Estimates for ideal, clean interfaces

{"compound": "Cu3Au(110) (Pm-3m)/PbTi3O7(100) (P21/m) stack", "method": "surrogate r²SCAN+rVV10", "remark": "this method failed a lab check: work of separation", "work of separation [J/m^2]": 1}
{"compound": "NbGa3(112) (I4/mmm)/Mo(110) (Im-3m) stack", "method": "surrogate r²SCAN+rVV10", "work of separation [J/m^2]": 4.44}
{"compound": "AlN(11-20) (P63mc)/Sr4P2O(101) (I4/mmm) stack", "method": "surrogate r²SCAN+rVV10", "work of separation [J/m^2]": 1.55}
{"compound": "CaF2(111) (Fm-3m)/Cu3PSe4(010) (Pmn21) stack", "method": "surrogate r²SCAN+rVV10", "work of separation [J/m^2]": 0.32}